ML estimates for known or invented materials.

- RbBi [P21/c]: ML-r²SCAN + spin-orbit coupling valence-band linear Rashba/Dresselhaus spin-splitting coefficient 0.0000 eV Å
- ScSbO₃ [C2]: ML-r²SCAN + spin-orbit coupling valence-band linear Rashba/Dresselhaus spin-splitting coefficient 0.1106 eV Å